crystal, functional, remark, predicted band gap excluding tail states [eV]
amorphous Ge17Te70Se13, ML-HSE06, a learned potential made the glass, 1.4